# ML estimates for known or invented materials (not simulated directly)

ML-r2SCAN with HSE06 band edges run on cubic ZrV₂O₇ (Pa3̄), O self-interstitial (Oᵢ) (remark: further charges may be stable) finished: charge-state transition level (+/0) referenced to the VBM = 1.60 eV
ML-HSE06 run on stibiotantalite (TaSbO₄), H in an interstitial position (Hᵢ) (remark: further charges may be stable) finished: charge-state transition level (+/0) referenced to the VBM = 3.42 eV
ML-HSE06 run on Be1 Se4 Zn3 (P4̄3m), Zn on the Se site (ZnSe) (remark: further charges may be stable) finished: charge-state transition level (+/0) referenced to the VBM = 1.68 eV
ML-r2SCAN with HSE06 band edges run on Cu1 Ga1 O3 S1 Sr2 (P4/nmm), F incorporated on the O sublattice (FO) (remark: further charges may be stable) finished: charge-state transition level (+/0) referenced to the VBM = 2.05 eV